crystal, space group, case, functional, result
As4 Sn3, "P4̄3m, No. 215", temperature: 300, ML-DFT (r2SCAN), "lattice contribution to the thermal conductivity at 300 K (directional average, single isotope per element, r2SCAN + BTE) 9.9 W m⁻¹ K⁻¹"
O6 Sr4 Ti1, "P3̄m1, No. 164", 300 K, ML-DFT (r2SCAN), κL (isotopically pure) 3.18 W m⁻¹ K⁻¹